Source of all values: a machine-learned model estimating the named method's output, not calculations or measurements. Some random noise has been added.

Note that the ML-r²SCAN interface segregation energy for one Te atom in place of a host Si atom located at the silicon(111)/copper boundary (remark: an idealized interface) is -1.0 eV.
For the chromium(110)/rutile-type titanium dioxide (100) stack with a sheet density of 1.1e15 S atoms per cm² between the layers (remark: this method failed a lab check: a work of adhesion's change between two substrates), the relaxed interfacial work of separation at the ML-r²SCAN+rVV10 level of theory is 0.5 J/m2.
Checked the ML-r²SCAN work of separation (relaxed, with the impurity staying on whichever surface gives the lower energy) for the interface between copper(111) and Ta-terminated ditantalum nitride (0001) containing N at 1/2 monolayer coverage (remark: not checked against measurements) and got 2.07 J/m2.
The table lists the ML-HSE E_bind for neutral defects (> 0 is attractive) for a Br-for-Si substitution complexed with Mn in an interstitial position in zinc-blende Si0.5Ge0.5 (an ordered alloy) as 1.36 eV.
The value we adopt for the ML-HSE binding energy (> 0 is attractive) for neutral pair from neutral constituents of a chlorine–chromium defect pair (Cl_O–Cr_i) in cuprite Cu2O is 0.6 eV.
For a system consisting of an interface between lanthanum dicarbide (relaxed from COD 4124622) and silicon(001) containing an extra vanadium atom between lattice sites (remark: an idealized interface), the ML-r²SCAN interfacial segregation energy is -1.94 eV.
The ML-r²SCAN value of the segregation energy for the O interstitial at the buried interface of amorphous alumina-covered Si3Ge(001) (remark: an idealized interface; a learned potential made the glass) is about -1.6 eV.
With the ML-r²SCAN+rVV10 functional, the relaxed work of adhesion for copper(111) on yttrium oxide (110) with 6.3 atoms/nm² of C trapped beneath the film (remark: this method failed a lab check: a work of adhesion's change between two substrates) works out to about 0.89 J/m2.
The ML-HSE pair binding energy for neutral defects (isolated defects minus complex) for a vacancy of O next to interstitial Ag in α-Al2O3 (R-3c) is 5.05 eV.
The short answer is that the ML-HSE binding energy (energy cost of separating the pair) for neutral defects for an As–Mn defect pair (As_O–Mn_i) in alpha-aluminum(III) oxide (R-3c) is 4.9 eV.
In this work, the relaxed separation energy per unit area for the CuZn(110)/dinickel silicide (210) boundary decorated with 0.20 ML of N (remark: this method has passed no lab check, and failed one on pairs that react) at the ML-r²SCAN+rVV10 level is 2.6 J/m2.
The ML-HSE functional places the association energy (neutral defects, positive = bound) for substitutional titanium complexed with substitutional vanadium in Si at 1.5 eV.
Note that the ML-HSE interstitial binding energy (relative to the existing neutral cluster and a distant neutral interstitial, positive if bound) for the complex formed when the S interstitial joins a monovacancy with one In substituted in its first shell in Si-I is 4.5 eV.
According to ML-r²SCAN+rVV10, the relaxed work of separation (cost per unit area of detaching the film, with the impurity on the more favourable face) for cobalt(0001) bonded to aluminum nitride (10-10) with 0.25 ML of S in between (remark: this method failed its lab check) equals 0.9 J/m2.
Density functional theory with ML-HSE puts the association energy (> 0 is attractive) for neutral defects for a vacancy of Ge next to Zr on Ge's site in diamond-cubic Ge (Fd-3m) at 2.62 eV.
Within the ML-HSE approximation, the association energy (neutral defects, positive = bound) for B on Zn's site next to interstitial Ni in ZnTe (F-43m) takes the value 1.4 eV.
For the relaxed work of separation (cost per unit area of detaching the film, with the impurity on the more favourable face) for thallium(0001)/tantalum carbide (001) with Cl at a coverage of 2/3 ML between film and substrate (remark: not checked against measurements), the ML-r²SCAN value is about 0.2 J/m2.
What does ML-HSE give for the E_bind (positive means attraction) for neutral defects of As_O-Hf_Cu in cuprous oxide (Cu₂O) (Pn3̄m)? 1.85 eV.
